Within ML-r²SCAN+U, Cs5GdFeAg5O8 (space group P1) is found to have a modulus of rigidity of 11.1 GPa.
Within ML-r²SCAN with HSE06 band edges, the Ba self-interstitial in Ba2ZnO3 (space group Pnma) (remark: further charges may be stable) is found to have an ε(+/0) − Ev of 3.93 eV.
Within ML-DFT-r2SCAN, GdSi/c-BN(110) is found to have an interface energy E_int of 2.85 J/m².
Within ML-DFT-r2SCAN, Ti2LaN (space group R3m) is found to have a compression modulus of 101 GPa.